monolayer WSSe (S side down) on HfSiS | ML-r2SCAN+rVV10 with HSE06 band edges (remark: this method failed a lab check) | φ$_{Bn}$: 0.79 eV
1L-GaS contacted by Mg(10$\bar{1}$0) | ML-r2SCAN+rVV10 with HSE06 band edges (remark: this method failed a lab check) | φ$_{Bn}$: 0.35 eV
1L-MoSe$_{2}$ contacted by Td-MoTe$_{2}$ | ML-r2SCAN+rVV10 with HSE06 band edges (remark: this method failed a lab check) | φ$_{Bn}$: 0.94 eV
monolayer BiOCl on Pd(110) | ML-r2SCAN+rVV10 with HSE06 band edges (remark: this method failed a lab check) | φ$_{Bn}$: 0.01 eV